Predictions of a model fitted to DFT for materials that may not exist:

When Ca in Cu at 700 K is calculated with ML-DFT-r2SCAN, the segregation free energy at grain boundaries (ΔF$_{seg}$) is -1.35 eV.